Estimated by a model fitted to DFT

compound, system, theory, binding energy associated with W_Hf(+2) + Li_i(+1) → W_Hf–Li_i(+3) [eV]
polar orthorhombic HfO2, complex of W on the Hf site and a Li interstitial, surrogate HSE06, 0.04